Properties predicted by machine learning for known or invented materials:

Q: What does ML-DFT (r2SCAN) give for amorphous Fe58Co19Ba15P8 (at.%) (remark: a learned potential made the glass)?
A: The density is 6.37 g/cm³.

Q: What does ML-r2SCAN+rVV10 give for orthorhombic Ba8Ge3N (space group C222, orthorhombic)?
A: The plasma frequency is 0.72 eV.

Task: estimate the ML-DFT (r2SCAN) result for amorphous Ge6Sb29Te5Se60 (at.%) (remark: a learned potential made the glass).
Answer: static dielectric constant 22.6

Task: estimate the ML-DFT (r2SCAN) result for monoclinic In5GaS6 (space group P2_1/m, monoclinic).
Answer: shear modulus 18.0 GPa

Task: estimate the ML-r2SCAN with HSE06 band edges result for C_N in orthorhombic ordered Ga0.5Al0.5N (space group Pmc2_1, orthorhombic) (remark: further charges may be stable).
Answer: transition level above valence band (0/-1) 1.45 eV

Task: estimate the ML model of a dielectric-dependent hybrid with spin–orbit coupling result for a PbHfxTi1−xO3 (x = 0.25)/KTaO3 heterostructure on a (001) K0.5Ag0.5SbO3 substrate (remark: this method failed a lab check).
Answer: hole barrier from the first layer into the second 1.16 eV

Task: estimate the ML-HSE06 with spin–orbit coupling result for an Al0.625Ga0.375As0.6875P0.3125/Ge1−xSnx (x = 0.125) heterostructure on a (110) GaAs substrate (remark: this method failed a lab check).
Answer: electron barrier from the first layer into the second -0.35 eV

Task: estimate the ML-DFT (LDA) result for orthorhombic Sr3Sn5 (space group Cmcm, orthorhombic).
Answer: shear modulus 22.7 GPa